Surrogate-model predictions

Calculations on I4/mmm HfH2(101) on P42/mnm V8N(100) with surrogate r²SCAN+rVV10 yield a work of separation of 3.65 J/m².
Calculations on the P-3m1 Ta2C(01-11)/Im-3m Cr(110) interface with surrogate r²SCAN+rVV10 yield a work of separation of 4 J/m².
Calculations on P63/mmc PtSn(10-11) on I4/mmm Bi2O2Te(103) with surrogate r²SCAN+rVV10 (remark: this method failed a lab check: work of separation) yield a work of separation of 1.34 J/m².
Calculations on the Pa-3 CuS2(110)/Fm-3m LiF(100) interface with surrogate r²SCAN+rVV10 (remark: this method failed a lab check: work of separation) yield a work of separation of 0.23 J/m².